Machine-learning estimates for possibly hypothetical materials (not first-principles results)

With ML-r2SCAN with HSE06 band edges, we obtain for Mo on F-terminated diamond(001) (remark: this method failed a lab check) an E_c − E_F at the interface of 0.90 eV.
Calculations on the PdCu/InAlAs2(001) interface with ML-r2SCAN with HSE06 band edges (remark: this method failed a lab check) yield an E_c − E_F at the interface of 0.61 eV.
With ML-r2SCAN with HSE06 band edges, we obtain for the WIr/H-terminated diamond(001) interface (remark: this method failed a lab check) an E_c − E_F at the interface of 4.83 eV.
Calculations on the V2Ga5/Si(111) interface, with P segregated at the interface with ML-r2SCAN with HSE06 band edges (remark: this method failed a lab check) yield an E_c − E_F at the interface of 0.48 eV.
With ML-r2SCAN with HSE06 band edges, we obtain for the Pb/AlGaN2(10-10) interface (remark: this method failed a lab check) an E_c − E_F at the interface of 1.98 eV.
Calculations on Cr on Si(110) with ML-r2SCAN with HSE06 band edges (remark: this method failed a lab check) yield an E_c − E_F at the interface of 0.45 eV.
Calculations on the Ir2Si/Ge(001) interface with ML-r2SCAN with HSE06 band edges (remark: this method failed a lab check) yield an E_c − E_F at the interface of 0.65 eV.
Calculations on the Pt3Te4/ZnO(000-1) interface with ML-r2SCAN with HSE06 band edges (remark: this method failed a lab check) yield an E_c − E_F at the interface of 1.86 eV.